monolayer WSSe (S side down) on Pd(100) was studied in ML-r2SCAN+rVV10 with HSE06 band edges (remark: this method failed a lab check), where its n-type SBH equals 0.9 eV.

the Cu (100)/1L WSSe (Se side down) contact was studied in ML-r2SCAN+rVV10 with HSE06 band edges (remark: this method failed a lab check), where its n-type SBH equals 0.9 eV.

Within ML-r2SCAN+rVV10 with HSE06 band edges, the ZrSiTe/1L PdSe₂ contact (remark: this method failed a lab check) is found to have an n-type SBH of 1.2 eV.

monolayer BiOBr on As(0001) was studied in ML-r2SCAN+rVV10 with HSE06 band edges (remark: this method failed a lab check), where its n-type SBH equals -0.1 eV.